Approximate values: calculated results with some random noise added.

Property: segregation energy from the bulk; system: Sn in a void of the film (site 1, with 7 Si as neighbours) at a contact of amorphous Mo0.33Si0.67 on Si, sample 3; approximate HSE06 + spin-orbit coupling value: 0.3 eV.
The approximate DFT (r2SCAN) value of the segregation energy (from the interior of Si0.25Ge0.75) for the Ge/Si0.25Ge0.75(001) heterojunction with O incorporated interstitially at the interface (at a coverage of 1.59 × 10¹⁴ atoms cm⁻²) (remark: the alloy is an ordered stand-in) is -0.03 eV.
Property: segregation energy per defect; system: the W Σ5(310) GB with interstitial H (site 1) in a 2× supercell; approximate DFT (r2SCAN) value: about -1.16 eV.
Next is F on O's site next to a vacancy of Hf in HfSiO4 (I41/amd) (remark: the host may rearrange around F_O–v_Hf(+2); a lower state of F_O–v_Hf(+2) may be missing; the host may rearrange around v_Hf(+2)), where approximate hybrid DFT (HSE06) puts the binding energy (positive if they attract) (Fermi level at the valence band's top) at 0.86 eV.
Question: For the phosphorus–vacancy pair moving on the silicon sublattice in C54 titanium disilicide (Fddd, No. 70), what is the upper bound on the migration barrier (within the (0 0 1) plane) in approximate DFT (r2SCAN)? Answer: about 0.67 eV.
Checked the approximate DFT (r2SCAN) transition level above valence band (+1/0) for Mg on Hf's site next to Si on Hf's site in HfZrO4 (Pc, an ordered alloy) (remark: the host may rearrange around Mg_Hf–Si_Hf(+1); a lower state of Mg_Hf–Si_Hf(+1) may be missing; the host may rearrange around Mg_Hf–Si_Hf(0)) and got about -0.4 eV.
The short answer is that the approximate HSE06 + spin-orbit coupling hole barrier from the first layer into the second for In0.3125Ga0.6875As0.1875Sb0.8125/Cd0.6875Zn0.3125Se on a (110) GaSb substrate is about 1.50 eV.
Result for GaAs/Al0.5625Ga0.4375As0.5625P0.4375 on a (001) GaAs substrate, approximate HSE06 + spin-orbit coupling level, hole barrier from the first layer into the second: about 0.57 eV.
This section concerns the interface of AlN on GaN(0001), whose conduction band offset (AlN less GaN) in approximate DFT (r2SCAN) is 1.5 eV.
The approximate r²SCAN+rVV10 with HSE06 band edges functional places the hole barrier from the lower sheet into the upper for the MoSeS/MoS2 vdW heterojunction (remark: this method failed a lab check: barrier for holes) at about 0.64 eV.
Note on the gallium dopant replacing germanium at site 2 of atomic plane 2 (coordinated by 4 Ge) at the interface between germanium and amorphous Ti0.50Ge0.50, sample 1: segregation energy from the bulk with approximate r²SCAN (VASP, relaxed) is about -0.09 eV.
If you need the metastable transition level above valence band (+1/0) for Al on Zn's site next to a vacancy of Zn in InGaZnO4 (P2/m, an ordered alloy), approximate hybrid DFT (HSE06) gives about 0.70 eV.
For N on O's site next to a vacancy of O in InGaZnO4 (P2/m, an ordered alloy) (remark: the host may rearrange around N_O–v_O(+4); N_O–v_O(+4) may not be converged), we find the approximate hybrid DFT (HSE06) transition level above valence band (+4/+2) to be about 1.22 eV.
Our approximate hybrid DFT (HSE06) estimate of the segregation energy (from the interior of Si0.5Ge0.5) for an interfacial B_Ge or B_Si defect in the Si0.5Ge0.5/Si(001) heterostructure (at a coverage of 1.69 × 10¹⁴ atoms cm⁻²) (remark: the alloy is an ordered stand-in) is about 0.08 eV.
System: O on N's site next to O on N's site in Si2N2O (Cmc21) (remark: the host may rearrange around O_N–O_N(0)); functional: approximate hybrid DFT (HSE06); binding energy (positive if they attract) (Fermi level at mid-gap): -0.63 eV.
